Learned estimates of DFT results for materials that may not exist:

We ran ML-r2SCAN on a-NbCN (atomic ratio Nb:C:N = 27:25:48, ρ = 2.466 g/cm³) (remark: a learned potential made the glass) and found that its ε(0) is 18.0.
We ran ML-HSE06 + spin-orbit coupling on the junction between In0.5Al0.5As0.9375P0.0625 and In0.8125Al0.125Ga0.0625As0.75Sb0.25 on GaSb(001) (remark: this method failed a lab check) and found that its valence band step from In0.8125Al0.125Ga0.0625As0.75Sb0.25 to In0.5Al0.5As0.9375P0.0625 is -0.28 eV.
We ran ML-PBEsol on calcium aluminum zirconium oxide (Ca3Al2Zr3O12) (space group Ia-3d) and found that its E_form is -3.31 eV atom⁻¹.
We ran ML-r2SCAN on Co3Ir on amorphous ZrO2 with 7 O/nm² between them (remark: a learned potential made the glass; this method failed a lab check) and found that its effective work function is 5.31 eV.